Neural-network predictions for known or invented materials:

crystal & space group & system & theory & remark & (+1/0) level's depth below the conduction band minimum [eV] \\
\hline
cubic Cd$_3$ZnSe$_4$ & P-43m & Fe$_{\mathrm{Cd}}$ defect & ML-HSE06 & further charges may be stable & 1.08 \\
CdBeAs2 & Pna21 & Pr on Cd's site & ML-HSE06 & further charges may be stable; 4f levels left out & 0.22 \\
triclinic ZnGa$_3$ON$_3$ & P1 & Al$_{\mathrm{Zn}}$ defect & ML-HSE06 & further charges may be stable & 0.02 \\
trigonal YSc$_2$P$_3$ & P-3m1 & O$_{\mathrm{P}}$ defect & ML-HSE06 & further charges may be stable & 0.05 \\
ZnSb2O4 & P21/c & interstitial Sb & ML-DD-RSH-CAM & further charges may be stable & 2.06 \\
monoclinic SnSb$_2$O$_6$ & C2/c & Cl$_{\mathrm{O}}$ defect & ML-r2SCAN with HSE06 band edges & further charges may be stable & 0.48 \\
monoclinic ZnAu$_2$SnS$_4$ & C2/m & Ba$_{\mathrm{Au}}$ defect & ML-r2SCAN with HSE06 band edges & further charges may be stable & 0.02 \\
triclinic In$_4$Sn$_3$O$_{12}$ & P1 & Cl$_{\mathrm{O}}$ defect & ML-r2SCAN with HSE06 band edges & further charges may be stable & 0.00 \\
triclinic Si$_3$AgRhSe$_3$ & P-1 & Sr$_{\mathrm{Ag}}$ defect & ML-HSE06 & further charges may be stable & 0.02 \\
CdGeO2 & I-42d & U on Cd's site & ML-HSE06 & further charges may be stable & 0.18 \\
monoclinic Mg$_2$Si$_2$AsP$_3$ & C2 & Cd$_{\mathrm{Mg}}$ defect & ML-HSE06 & further charges may be stable & 2.06 \\
orthorhombic CrO$_3$ & Ama2 & As$_{\mathrm{Cr}}$ defect & ML-HSE06 & further charges may be stable & 1.84 \\
tetragonal InAlSb$_2$ & I-42d & Si$_{\mathrm{Al}}$ defect & ML-HSE06 & further charges may be stable & 0.04 \\
Li4GeO4 & P-1 & Ni on Ge's site & ML-DD-RSH-CAM & further charges may be stable & 5.62 \\
monoclinic PdSeO$_4$ & C2/c & Cl$_{\mathrm{O}}$ defect & ML-HSE06 & further charges may be stable & 2.81 \\
CuNiSbS3 & P212121 & Te on Sb's site & ML-HSE06 & further charges may be stable & 0.35 \\
monoclinic Ag$_2$In$_2$Se$_3$S & C2 & H$_{\mathrm{i}}$ defect & ML-HSE06 & further charges may be stable & 0.00 \\
orthorhombic CuBSe$_2$ & Pna2$_1$ & F$_{\mathrm{Se}}$ defect & ML-r2SCAN with HSE06 band edges & further charges may be stable & 1.41 \\
Ba6SbP3 & I-42d & interstitial Ba & ML-DD-RSH-CAM & further charges may be stable & 0.00 \\
strontium vanadate fluorapatite (Sr$_5$V$_3$O$_{12}$F) & - & Si$_{\mathrm{V}}$ defect & ML-r2SCAN with HSE06 band edges & further charges may be stable & 5.09 \\
monoclinic Ba$_5$Ga$_6$O$_{14}$ & P2$_1$/c & O$_{\mathrm{i}}$ defect & ML-r2SCAN with HSE06 band edges & further charges may be stable & 3.95 \\
orthorhombic Mg$_3$ZnO$_4$ & Pmmm & Al$_{\mathrm{Zn}}$ defect & ML-HSE06 & further charges may be stable & 0.00 \\
Nb3SI7 & P3m1 & interstitial H & ML-DD-RSH-CAM & further charges may be stable & 0.80 \\
trigonal AgScSe$_2$ & P-3m1 & Zr$_{\mathrm{Sc}}$ defect & ML-r2SCAN with HSE06 band edges & further charges may be stable & 0.13 \\